cubic InY$_3$H$_4$S$_8$ (F$\bar{4}$3m)
functional: ML-r²SCAN
hole mass: 1.73 m_e